Approximate values: calculated results with some random noise added.

The approximate DFT-r2SCAN prediction for the binding energy of the complex (energy released on pairing) for (Al_{Ga}-Be_{Ga})′ from Al_{Ga}^× + Be_{Ga}′ of Al on Ga's site next to Be on Ga's site in wurtzite GaN (P63mc) is about 0.05 eV.
For a B–vacancy defect pair (B_{C}–V_{C}) in 3C-silicon carbide (F-43m, #216), approximate DFT-HSE06 gives the binding energy of the complex (energy released on pairing) for (B_{C}-V_{C})′ from B_{C}′ + V_{C}^× as about 0.55 eV.
The binding energy of the complex (energy released on pairing) for (V_{O}-V_{Zr})^• from V_{O}^•• + V_{Zr}′ obtained with approximate DFT-r2SCAN for a vacancy–vacancy defect pair (V_{O}–V_{Zr}) in monoclinic zirconia (P21/c, #14) (remark: the host may rearrange around v_O–v_Zr(+1); the host may rearrange around v_Zr(-1); v_Zr can rearrange into a lower defect) is 1.73 eV.
Approximate PBE0 puts the binding energy of the complex (energy released on pairing) for (C_{O}-V_{O})^× from C_{O}^× + V_{O}^× for a C–vacancy defect pair (C_{O}–V_{O}) in α-quartz silica (remark: C_O–v_O(0) has rearranged away from the named sites) at about 0.87 eV.
If you need the binding energy of the complex (energy released on pairing) for (Sr_{Hf}-H_{i})^•• from Sr_{Hf}^• + H_{i}^• for a Sr–H defect pair (Sr_{Hf}–H_{i}) in ferroelectric orthorhombic hafnium oxide (remark: the host may rearrange around Sr_Hf–H_i(+2); the host may rearrange around Sr_Hf(+1)), approximate DFT-r2SCAN gives 0.31 eV.
The table lists the approximate DFT-HSE06 binding energy of the complex (energy released on pairing) for (Se_{P}-V_{In})^× from Se_{P}^• + V_{In}′ for a Se–vacancy defect pair (Se_{P}–V_{In}) in zinc-blende indium phosphide (remark: Se_P–v_In can rearrange into a lower defect; v_In can rearrange into a lower defect) as 0.78 eV.
Q: What is the approximate DFT-HSE06 binding energy of the complex (energy released on pairing) for E_F at the VBM for interstitial H next to interstitial H in zinc-blende InP (F-43m)? A: about -0.6 eV.
The approximate DFT-HSE06 data give the binding energy of the complex (energy released on pairing) for (Ge_{Si}-O_{i})′ from Ge_{Si}^× + O_{i}′ for a Ge–O defect pair (Ge_{Si}–O_{i}) in quartz (silica) (P3221, #154) as 0.3 eV.
The binding energy of the complex (energy released on pairing) for E_F at the CBM obtained with approximate DFT-HSE06 for a F–Li defect pair (F_{O}–Li_{Be}) in wurtzite beryllium oxide (P63mc, #186) (remark: some electrons of F_O(-3) may be the host's own) is about -1.18 eV.
For a B–P defect pair (B_{C}–P_{Si}) in 3C-silicon carbide (F-43m, #216), the approximate DFT-HSE06 binding energy of the complex (energy released on pairing) for E_F at midgap is 1.41 eV.
Evaluating the binding energy of the complex (energy released on pairing) for (C_{Ga}-In_{Ga})^• from C_{Ga}^• + In_{Ga}^× for C on Ga's site next to In on Ga's site in wurtzite GaN (P63mc) with approximate DFT-r2SCAN gives 0.4 eV.
Here the binding energy of the complex (energy released on pairing) for (N_{O}-P_{Si})^••••• from N_{O}^•••• + P_{Si}^• for a N–P defect pair (N_{O}–P_{Si}) in tetragonal ZrSiO4 (zirconium silicate) (I41/amd, #141) (remark: N_O–P_Si(+5) may not be converged; the host may rearrange around N_O–P_Si(+5); the host may rearrange around N_O(+4)) is given by approximate PBE0 as -2.0 eV.
Our approximate DFT-r2SCAN estimate of the binding energy of the complex (energy released on pairing) for (La_{Hf}-Ta_{Hf})′′′ from La_{Hf}′ + Ta_{Hf}′′ for a La–Ta defect pair (La_{Hf}–Ta_{Hf}) in monoclinic HfZrO4 (HZO) (Pc, #7, ordered alloy structure) (remark: some electrons of La_Hf–Ta_Hf(-3) may be the host's own) is 0.0 eV.
With exchange and correlation described by approximate DFT-HSE06, the binding energy of the complex (energy released on pairing) for E_F at the VBM for a Ca–Mg defect pair (Ca_{Ga}–Mg_{Ga}) in wurtzite gallium nitride (P63mc, #186) (remark: the host may rearrange around Ca_Ga–Mg_Ga(+1)) is about 0.32 eV.
Estimated binding energy of the complex (energy released on pairing) for (S_{O}-Ga_{i})^••••••• from S_{O}^•••• + Ga_{i}^••• for S on O's site next to interstitial Ga in beta-Ga2O3 (C2/m) (remark: S_O–Ga_i(+7) may not be converged; S_O(+4) may not be converged; the host may rearrange around S_O(+4)) (approximate PBE0): -2.9 eV.
